Y2Au on Si(001), with segregated Ga
functional: ML-r2SCAN
interfacial energy per unit area (γ_int): -0.38 J/m²

orthorhombic Sc6Ir5Y (space group Immm, No. 71)
functional: ML-r2SCAN
unscreened plasma frequency: 3.12 eV

(102) tetragonal Ba8Pd5Ag surface (space group I-4, No. 82)
functional: ML-r2SCAN
surface formation energy: 0.45 J/m²

trigonal ordered CdTe0.25Se0.1875S0.5625 (space group P31c, No. 159)
functional: ML-r2SCAN and r2SCAN+rVV10
static dielectric constant κ: 9.8

(10-10) hexagonal AsB2 surface (space group P6/mmm, No. 191)
functional: ML-r2SCAN
surface formation energy: 0.94 J/m²

Fr2Mg2ZnGa4At16Br4 (space group C2/m)
functional: ML-r2SCAN+rVV10
estimated VBM–CBM gap: 1.71 eV

tetragonal BeB2Se4 (space group I-4, No. 82)
functional: ML-r2SCAN+rVV10
effective mass (holes): 0.53 m_e

trigonal TiAg2VCr5 (space group P-3m1, No. 164)
functional: ML-r2SCAN
G: 56 GPa

(0001) trigonal GaTa2Te6 surface (space group P-31m, No. 162)
functional: ML-r2SCAN+rVV10
surface formation energy: 0.17 J/m²

Pd (111) in contact with MgSiN2 (100)
functional: ML-r2SCAN+rVV10 with HSE06 band edges
n-type SBH: 3.62 eV

(100) monoclinic Gd8LiGa7O24 surface (space group P2_1/c, No. 14)
functional: ML-r2SCAN
surface formation energy: 1.29 J/m²

amorphous Ti49La21Zr16Si14 oxide
functional: ML-r2SCAN+rVV10
remark: a learned potential made the glass
elastic modulus: 104 GPa

trigonal Te (10-10)/cubic CeO2 (111) heterostructure
functional: ML-r2SCAN+rVV10 with HSE06 band edges
E_v(Te) - E_v(CeO2): 2.31 eV

triclinic Zr2TiSn2Se2O13 (space group P-1, No. 2)
functional: ML-HSEsol
enthalpy of formation: -2.16 eV atom⁻¹

(001) tetragonal InGa2 surface (space group I4/mmm, No. 139)
functional: ML-r2SCAN
work function: 4.18 eV

monoclinic Na3Sb3O6(PO4)2 (space group P2_1/c, No. 14)
functional: ML-r2SCAN
electron band mass: 0.49 m_e

a-Ta16.6Zn13.7La5.8O63.9
functional: ML-r2SCAN
remark: a learned potential made the glass
estimated E_g including tail states: 3.72 eV

monoclinic AgSnO(PO4) (space group C2/c, No. 15), (100) slab, from the bulk band edges
functional: ML-r2SCAN
ionization potential (IP): 6.22 eV

monoclinic Ca3Al2TiO8 (space group P2_1, No. 4)
functional: ML-r2SCAN
static dielectric constant κ: 25.5

tetragonal Na2MgThF8 (space group I-4m2, No. 119)
functional: ML-r2SCAN
estimated VBM–CBM gap: 7.45 eV

hexagonal CsSnP (space group P6_3mc, No. 186)
functional: ML-r2SCAN+rVV10
bulk elastic modulus: 32.5 GPa

Ga0.625Al0.375As/In0.125Ga0.875As0.75Sb0.25 heterostructure on a (110) Ge substrate
functional: ML-HSE06 + spin-orbit coupling
remark: this method failed a lab check
E_v(Al0.375Ga0.625As) - E_v(In0.125Ga0.875As0.75Sb0.25): -0.69 eV

tetragonal BaSrCaH2Se2 (space group I4mm, No. 107)
functional: ML-r2SCAN
estimated VBM–CBM gap: 2.80 eV

cubic CoSi (100)/monoclinic Ga2O3 (100)
functional: ML-r2SCAN+rVV10
remark: this method failed a lab check
work of separation: 1.11 J/m²

a-Si22.7Y7.8Sc5O64.5
functional: an ML model of a learned potential
specific mass: 3.08 g cm⁻³

amorphous Si79Al14Ti7 oxide
functional: ML-r2SCAN
remark: a learned potential made the glass
estimated E_g including tail states: 3.50 eV

orthorhombic SrMoF7 (space group Fmm2, No. 42)
functional: ML-GW (G₀W₀@r2SCAN)
estimated VBM–CBM gap: 3.61 eV

Rh (111) in contact with TaN-ended Ta2N (−12−11)
functional: ML-r2SCAN+rVV10
remark: this method failed a lab check
work of separation: 5.09 J/m²

Yb3Si5/O-terminated diamond (100) contact
functional: ML-r2SCAN
interfacial energy per unit area (γ_int): -3.65 J/m²

(301) orthorhombic ScRbBa surface (space group Pnma, No. 62)
functional: ML-r2SCAN
work function: 2.29 eV

YH2/6H-SiC (000-1) contact
functional: ML-r2SCAN with HSE06 band edges
remark: this method failed a lab check
n-type SBH: 2.06 eV

a-Te29.7Ti3.7O66.7
functional: ML-r2SCAN+rVV10
remark: a learned potential made the glass
energy of formation from the elements: -1.31 eV atom⁻¹